Estimates for ideal, clean interfaces

Calculations on a Sr2Sn(001)/Li3N(10-10) junction with ML-predicted r2SCAN+rVV10 yield an interfacial work of separation of 0.6 J/m². Calculations on a TaGe2(10-10)/CaCl2(100) junction with ML-predicted r2SCAN+rVV10 (remark: this method failed a lab check: work of separation) yield an interfacial work of separation of 0.8 J/m². Calculations on Ccce AuSn4(001) on P42/mnm MgH2(110) with ML-predicted r2SCAN+rVV10 (remark: this method failed a lab check: work of separation) yield an interfacial work of separation of 0.5 J/m². Calculations on Pm-3m NiAl(110) on I4/mmm La2O2Te(103) with ML-predicted r2SCAN+rVV10 (remark: this method failed a lab check: work of separation) yield an interfacial work of separation of 1.1 J/m². With ML-predicted r2SCAN+rVV10, we obtain for Ce(111) bonded to Pd-ended PdCoO2(0001) (delafossite structure) (remark: this method has passed no lab check, and failed one on pairs that react) an interfacial work of separation of 4.8 J/m². Calculations on a LiF(100)/BaHBr(001) junction with ML-predicted r2SCAN+rVV10 yield an interfacial work of separation of 0.2 J/m². With ML-predicted r2SCAN+rVV10, we obtain for a V3Si(110)/Ag(110) junction an interfacial work of separation of 3 J/m². With ML-predicted r2SCAN+rVV10, we obtain for a TiAl3(001)/Re(10-10) junction an interfacial work of separation of 4.8 J/m². With ML-predicted r2SCAN+rVV10, we obtain for P213 RhSi(110) on P42/m PdS(101) (remark: this method failed a lab check: work of separation) an interfacial work of separation of 1.9 J/m². With ML-predicted r2SCAN+rVV10, we obtain for a CuGaO2(01-12)/GaSb(100) junction an interfacial work of separation of 0.9 J/m². Calculations on a Nb5Se4(110)/B(11-20) junction with ML-predicted r2SCAN+rVV10 (remark: this method failed a lab check: work of separation) yield an interfacial work of separation of 1.6 J/m². Calculations on a Be(0001)/Ru5Si3(010) junction with ML-predicted r2SCAN+rVV10 yield an interfacial work of separation of 3.8 J/m². Calculations on R-3 Pd20Te7(01-12) on I4/mmm Sr2ZnN2(001) with ML-predicted r2SCAN+rVV10 (remark: this method failed a lab check: work of separation) yield an interfacial work of separation of 1.3 J/m². With ML-predicted r2SCAN+rVV10, we obtain for Pm-3m Ni3Si(110) on P63/mmc PdTe(10-10) an interfacial work of separation of 2.7 J/m². With ML-predicted r2SCAN+rVV10, we obtain for a Co2MnGa(110)/ZnAl2S4(110) junction (remark: this method failed a lab check: work of separation) an interfacial work of separation of 1.4 J/m². With ML-predicted r2SCAN+rVV10, we obtain for a CuAl2(110)/Li(111) junction an interfacial work of separation of 2 J/m². With ML-predicted r2SCAN+rVV10, we obtain for Pnma ZrGe(001) on Pm-3m NdCd(110) an interfacial work of separation of 2.1 J/m². Calculations on a Dy(10-10)/BaSnO3(110) junction with ML-predicted r2SCAN+rVV10 (remark: this method failed a lab check: work of separation) yield an interfacial work of separation of 3.5 J/m². Calculations on a TiSb2(112)/NbBO4(100) junction with ML-predicted r2SCAN+rVV10 (remark: this method failed a lab check: work of separation) yield an interfacial work of separation of 1.6 J/m². Calculations on a Mo(100)/Ba2ZrS4(001) junction with ML-predicted r2SCAN+rVV10 (remark: this method failed a lab check: work of separation) yield an interfacial work of separation of 1.6 J/m². With ML-predicted r2SCAN+rVV10, we obtain for P4/nmm NdOCl(001) on I4/mmm Ba3In2O6(001) an interfacial work of separation of 0.6 J/m². Calculations on an YI3(0001)/CaCrO4(100) junction with ML-predicted r2SCAN+rVV10 yield an interfacial work of separation of 0.3 J/m². With ML-predicted r2SCAN+rVV10, we obtain for a trigonal La2O3(01-11)/Ac2O3(0001) junction an interfacial work of separation of 1.4 J/m². With ML-predicted r2SCAN+rVV10, we obtain for a Hf5Si3(0001)/HfTe2(0001) junction an interfacial work of separation of 1.6 J/m². With ML-predicted r2SCAN+rVV10, we obtain for a TiTe2(0001)/AlNbO4(20-1) junction (remark: this method failed a lab check: work of separation) an interfacial work of separation of 0.2 J/m². Calculations on Fd-3m LaNi2(110) on P-6m2 MoC(10-10) with ML-predicted r2SCAN+rVV10 yield an interfacial work of separation of 4.1 J/m². Calculations on Cmcm ZrSi2(021) on P-6m2 MoP(0001) with ML-predicted r2SCAN+rVV10 yield an interfacial work of separation of 4.3 J/m². Calculations on a ScGe(010)/LaRh2(110) junction with ML-predicted r2SCAN+rVV10 yield an interfacial work of separation of 2.9 J/m². With ML-predicted r2SCAN+rVV10, we obtain for Fm-3m TaN(100) on C2/m CuAl(11-2) an interfacial work of separation of 2 J/m². With ML-predicted r2SCAN+rVV10, we obtain for a TaAs2(20-1)/TiSe(10-10) junction an interfacial work of separation of 1.5 J/m². Calculations on Pd(001) bonded to ReO3(110) (rhenium trioxide structure) with ML-predicted r2SCAN+rVV10 (remark: this method has passed no lab check, and failed one on pairs that react) yield an interfacial work of separation of 0.9 J/m². With ML-predicted r2SCAN+rVV10, we obtain for a Pt2B(0001)/Ti5Al2C3(0001) junction an interfacial work of separation of 5.9 J/m².